Crystal; Space group; Case; Method; Median mean free path of heat-carrying phonons [nm]
Dy3BiS6; P21/m, no. 11; T/K = 300; ML-DFT (r2SCAN); 11.0